# Surrogate-model predictions for materials that may not exist (not calculations)

Calculations on V₃ZnC₂ (#194) with ML-DFT-r2SCAN yield an energy of formation of -0.49 eV/atom.